Machine-learning estimates, not calculations

Q: What does ML-HSE06 give for the Ti_La substitutional defect paired with an extra Li atom between lattice sites at nearest-neighbour distance in hexagonal La2O3?
A: The binding energy (positive if they attract) (between neutral defects) is 1.17 eV.

Q: What does ML-predicted r2SCAN give for P_i, q = +3 in Si2N2O (Cmc21) (orthorhombic)?
A: The hopping barrier for long-range diffusion is 1.41 eV.

Task: estimate the ML-predicted HSE06 result for a complex of Sr in place of one Zr atom and an extra, interstitial Cr atom in monoclinic ZrO2.
Answer: binding energy of the -2 complex 0.36 eV

Q: What does ML-predicted HSE06 give for a Mg_Si substitution beside substitutional F on the O sublattice in zircon, ZrSiO4?
A: The pair binding energy at total charge -1 is 1.71 eV.

Q: What does surrogate r2SCAN give for vacancy-assisted Li on Ni sites (with V_Ni) in NiSi2 (Fm-3m) (fluorite-type)?
A: The migration barrier is 2.97 eV.

Q: What does surrogate HSE06 give for the C_Si-Ca_Si complex in beta-Si3N4?
A: The binding energy (positive if they attract) (Fermi level at the valence band's top) is 1.61 eV.

Task: estimate the ML-HSE06 result for the nearest-neighbour configuration of Sr substituting for Sn and substitutional Ta on the Sn site in rutile SnO2 (remark: shallow levels aren't counted).
Answer: +1/0 level, VBM-referenced 0.52 eV

Q: What does ML-predicted HSE06 give for In on Ce's site next to interstitial Co in fluorite CeO2?
A: The binding energy (attraction positive) for In_Ce(-1) + Co_i(+2) → In_Ce–Co_i(+1) is 0.95 eV.

Q: What does surrogate HSE06 give for an aluminum atom occupying a carbon site next to substitutional lithium on the carbon sublattice in diamond (remark: shallow levels aren't counted)?
A: The +1/0 transition level relative to the CBM (downward) is 4.5 eV.

Q: What does ML-estimated HSE06 give for the I_O-N_O pair in α-quartz SiO2 (remark: shallow levels aren't counted)?
A: The ε(+1/0) above the valence band maximum is 2.86 eV.

Q: What does ML-estimated HSE06 give for one Pd atom in place of a host Si atom in the first coordination shell of an extra Na atom between lattice sites in silicon (remark: shallow levels aren't counted)?
A: The transition level above valence band (0/-1) is 0.94 eV.

Task: estimate the ML-predicted HSE06 result for the K_Ge-H_i pair in zinc-blende SiGe (F-43m) (an ordered alloy) (remark: shallow levels aren't counted).
Answer: energy of the -1/-2 transition below the conduction band bottom 0.37 eV

Q: What does surrogate HSE06 give for one Ta atom in place of a host Hf atom immediately neighbouring one Hf atom in an interstitial position in HfZrO4 (Pc) (an ordered alloy) (remark: shallow levels aren't counted)?
A: The transition level above valence band (+2/+1) is 4.24 eV.

Task: estimate the surrogate HSE06 result for the nearest-neighbour pair of the Mn_i defect and the S_O substitutional defect in HfO2 (Pca21) (remark: shallow levels aren't counted).
Answer: thermodynamic charge transition level (+3/+2) from the valence band 2.29 eV

Q: What does estimated HSE06 give for the N_S-Si_Mo pair in 2H-MoS2 (P63/mmc) (remark: shallow levels aren't counted)?
A: The position of the -2/-3 level above the VBM is 1.36 eV.

Q: What does ML-HSE06 give for substitutional Zr on the Al site directly beside S substituting for O in α-Al2O3 (remark: shallow levels aren't counted)?
A: The -1/-2 thermodynamic level below the CBM is 0.13 eV.

Q: What does surrogate HSE06 give for Mg on the B site beside a Ca atom occupying a B site in bulk hexagonal BN?
A: The binding energy of the complex formed via Ca_B(+1) + Mg_B(0) → Ca_B–Mg_B(+1) is 2.01 eV.

Task: estimate the ML-estimated HSE06 result for a complex of one B atom in place of a host Ge atom and an extra C atom between lattice sites at nearest-neighbour separation in diamond-cubic Ge (Fd-3m).
Answer: binding energy (positive if they attract) (B_Ge(-1) + C_i(+1) → B_Ge–C_i(0)) 1.3 eV

Task: estimate the ML-r2SCAN result for Cl substituting O and migrating via a O vacancy in charge state +3 in bixbyite Y2O3.
Answer: migration energy 1.8 eV

Q: What does ML-estimated HSE06 give for one Lu atom in place of a host Ga atom adjacent to Be on the Ga sublattice in wurtzite GaN (P63mc)?
A: The binding energy (positive if they attract) (Be_Ga(-1) + Lu_Ga(0) → Be_Ga–Lu_Ga(-1)) is 0.17 eV.

Task: estimate the surrogate r2SCAN result for interstitial S diffusion in AlN (P63mc) (wurtzite, charge +2).
Answer: migration enthalpy 1.54 eV

Q: What does ML-predicted HSE06 give for a chromium interstitial paired with a H_i interstitial in cubic CaF2?
A: The pair binding energy (Cr_i(-1) + H_i(-1) → Cr_i–H_i(-2)) is -0.31 eV.

Task: estimate the ML-predicted HSE06 result for Be on Sr's site next to Ca on Ti's site in tetragonal SrTiO3 (remark: shallow levels aren't counted).
Answer: transition level above valence band (+1/0) 0.54 eV

Q: What does ML-HSE06 give for a complex of a Mo_Ga substitution and an extra, interstitial chlorine atom in β-Ga2O3 (remark: shallow levels aren't counted)?
A: The transition level above valence band (+1/0) is 2.94 eV.